Surrogate-model predictions

| compound | theory | remark | work of separation (WoS) [J m-2] |
|---|---|---|---|
| film of orthorhombic VB(111) on monoclinic LaVO4(010) | ML-estimated r2SCAN+rVV10 | this method failed a lab check: work of separation | 1.16 |
| film of tetragonal ScPO4(110) on monoclinic Te2O5(10-1) | ML-estimated r2SCAN+rVV10 | - | 0.63 |
| I4mm BaSrTi2O6(110) [perovskite (100)] on I41/amd BaCu2O2(001) | ML-estimated r2SCAN+rVV10 | - | 2.57 |
| film of orthorhombic AlGaN2(110) [wurtzite (10-10)] on rhombohedral CuInO2(01-12) | ML-estimated r2SCAN+rVV10 | - | 1.76 |
| film of hexagonal BaAg5(11-21) on orthorhombic Nb3B4(001) | ML-estimated r2SCAN+rVV10 | - | 2.47 |
| film of monoclinic Pt3Si(110) on triclinic HfZrO4(110) [baddeleyite (110)] | ML-estimated r2SCAN+rVV10 | this method failed a lab check: work of separation | 1.74 |
| P-6m2 NbN(10-11) on R-3m Sb(0001) | ML-estimated r2SCAN+rVV10 | - | 1.82 |
| film of cubic Li(100) on orthorhombic CoB(001) | ML-estimated r2SCAN+rVV10 | - | 2.71 |
| film of tetragonal NbGa3(001) on monoclinic PbTi3O7(001) | ML-estimated r2SCAN+rVV10 | this method failed a lab check: work of separation | 1.51 |
| P63/mmc Cd(10-10) on Pnma LaAsTe(001) | ML-estimated r2SCAN+rVV10 | this method failed a lab check: work of separation | 0.83 |
| R3c BiAlO3(11-20) on P42/mnm MgF2(100) | ML-estimated r2SCAN+rVV10 | - | 1.66 |
| film of cubic RuAl(100) on cubic V(111) | ML-estimated r2SCAN+rVV10 | - | 7.1 |